Machine-learning estimates, not calculations

ML-predicted r2SCAN+rVV10 predicts that the Mo2N(001)/ScNi2(100) interface has a work of separation of 3.3 J/m².